Estimated by a model fitted to DFT

| formula | symmetry | system | method | result |
|---|---|---|---|---|
| CuAu-I ordered InGaAs2 | P-4m2 | Te on the As sublattice and Sr substituting for Ga on neighbouring sites, an ordered alloy | ML-estimated HSE06 | binding energy (positive if they attract) (Fermi level at the valence band's top) 0.35 eV |
| zinc-blende AlAs | F-43m | Mo_Al-V_As complex | estimated HSE06 | binding energy (positive if they attract) (Fermi level at the conduction band's bottom) 1.45 eV |
| zinc-blende SiGe | - | S on the Si site complexed with vanadium on the Ge site, modeled as an ordered alloy | ML-HSE06 hybrid DFT | Eb (positive means attraction) for Fermi energy at the conduction band edge 0.84 eV |
| HfZrO4 | Pc | one Be atom in an interstitial position adjacent to the Al-on-Hf substitution, an ordered alloy | ML-estimated HSE06 | binding energy (positive if they attract) (Fermi level at mid-gap) 1.33 eV |
| 4H-SiC | P63mc | K atom at an interstitial site paired with a Mn_i interstitial | estimated HSE06 | binding energy, neutral complex from neutral partners 0.89 eV |
| α-Al2O3 | - | substitutional Sn on the Al sublattice paired with Zn substituting for Al | ML-predicted HSE06 | binding energy (positive if they attract) (Sn_Al(+1) + Zn_Al(-1) → Sn_Al–Zn_Al(0)) 0.63 eV |
| β-Si3N4 | P63/m | Al occupying one Si site immediately neighbouring the Y-on-Si substitution | surrogate HSE06 | energy lowering upon pairing, Al_Si(-1) + Y_Si(0) → Al_Si–Y_Si(-1) 0.25 eV |
| α-quartz SiO2 | - | nearest-neighbor pair of Cd at a Si site and an Al_Si substitution | ML-estimated HSE06 | binding energy (positive if they attract) (Fermi level at the conduction band's bottom) -2.02 eV |
| β-Ga2O3 | - | extra Cu atom between lattice sites directly beside S substituting for O | ML-estimated HSE06 | binding energy with the Fermi level at the host's own trapped hole's level -1.74 eV |
| rutile GeO2 | - | Nb_Ge-P_Ge pair | estimated HSE06 | complex binding energy with E_F at mid-gap -0.11 eV |
| monoclinic HfO2 | - | vacancy of O next to interstitial Li | surrogate HSE06 | pair binding energy (v_O(-1) + Li_i(0) → v_O–Li_i(-1)) 1.51 eV |
| zinc-blende ZnTe | - | nearest-neighbor pair of interstitial hydrogen and an oxygen atom occupying a tellurium site | ML-estimated HSE06 | reaction energy gain for O_Te(0) + H_i(-1) → O_Te–H_i(-1) 0.72 eV |